Estimates from a network trained on simulations for known or invented materials

Within ML-r²SCAN+rVV10 with HSE06 band edges, ML BiOBr contacted by Nb2CS2 (remark: this method failed a lab check) is found to have a Schottky barrier height for electrons of 0.86 eV.
ML MoSe2 contacted by PtTe was studied in ML-r²SCAN+rVV10 with HSE06 band edges (remark: this method failed a lab check), where its Schottky barrier height for electrons equals 1.01 eV.
Within ML-r²SCAN+rVV10 with HSE06 band edges, monolayer GaSe on Ti2CCl2 (remark: this method failed a lab check) is found to have a Schottky barrier height for electrons of 1.36 eV.
Within ML-r²SCAN+rVV10 with HSE06 band edges, monolayer TiS3 on Co(10-10) (remark: this method failed a lab check) is found to have a Schottky barrier height for electrons of 0.14 eV.
Within ML-r²SCAN+rVV10 with HSE06 band edges, ML WSe2 contacted by HfTe2 (remark: this method failed a lab check) is found to have a Schottky barrier height for electrons of 1.35 eV.
Within ML-r²SCAN+rVV10 with HSE06 band edges, ML BiOI contacted by Td-WTe2 (remark: this method failed a lab check) is found to have a Schottky barrier height for electrons of -0.10 eV.
ML α-In2Se3 (tetrahedral In down) contacted by ZrC(100) was studied in ML-r²SCAN+rVV10 with HSE06 band edges (remark: this method failed a lab check), where its Schottky barrier height for electrons equals 0.19 eV.
Within ML-r²SCAN+rVV10 with HSE06 band edges, ML phosphorene contacted by Ru(11-20) (remark: this method failed a lab check) is found to have a Schottky barrier height for electrons of 0.68 eV.
ML WSi2N4 contacted by Ga(010) was studied in ML-r²SCAN+rVV10 with HSE06 band edges (remark: this method failed a lab check), where its Schottky barrier height for electrons equals 1.43 eV.
Within ML-r²SCAN+rVV10 with HSE06 band edges, monolayer MoTe2 on Hf(0001) (remark: this method failed a lab check) is found to have a Schottky barrier height for electrons of 0.61 eV.
Within ML-r²SCAN+rVV10 with HSE06 band edges, ML MoSSe (S side down) contacted by Pb(100) (remark: this method failed a lab check) is found to have a Schottky barrier height for electrons of 0.27 eV.